# Neural-network predictions for known or invented materials (not simulated directly)

Task: estimate the ML model of the study of adsorption in HSE06+D4 (starting from r²SCAN's structures) result for the (100) scandium monocarbide surface (space group Fm3̄m, no. 225).
Answer: ΔE_N* (HSE06+D4) -1.8 eV